Learned estimates of DFT results for materials that may not exist (not calculations):

## TiV3Ga2C2 (P3m1)
ML-r²SCAN results
interband ε2 at 1.5 eV: 22.1